Compound & Symmetry & Case & Theory & Result \\
\hline
Na$_{2}$BaBr$_{4}$(201) surface & Cmmm & - & an ML model of the study of adsorption in HSE06 (starting from r2SCAN+rVV10's structures) & DFT-HSE06 adsorption energy of atomic sulfur 1.03 eV \\
Hf$_{4}$Nb$_{2}$C$_{5}$(001) surface & C2/m & - & ML-RPBE & RPBE E$_{ad}$(CO) -2.70 eV \\
Hf2N3 & C2/m & (20-1) surface & an ML model of the study of adsorption in HSE06+D4 (starting from r2SCAN's structures) & S* adsorption energy ΔE$_{ads}$ (hybrid DFT, HSE06+D4) -0.67 eV \\
V$_{24}$CrInSi$_{3}$Ge$_{3}$(100) surface & C2/m & - & ML-BEEF-vdW, on RPBE's structures & BEEF-vdW hydrogen adsorption energy E$_{ads}$ -0.94 eV \\
SrAu$_{2}$Si$_{2}$(107) surface & I4/mmm & - & ML-BEEF-vdW, on RPBE's structures & BEEF-vdW hydrogen adsorption energy E$_{ads}$ -0.22 eV \\
CuNb$_{2}$S$_{4}$(0001) surface & P3m1 & - & ML-RPBE & RPBE E$_{ad}$(CO) -0.84 eV \\
TbZnPt$_{3}$(110) surface & I4mm & - & ML-RPBE & RPBE E$_{ad}$(OH) -0.56 eV \\
Li2NiCo & F-43m & (111) surface & an ML model of the study of adsorption in HSE06+D4 (starting from r2SCAN's structures) & H* adsorption energy ΔE$_{ads}$ (hybrid DFT, HSE06+D4) -0.87 eV \\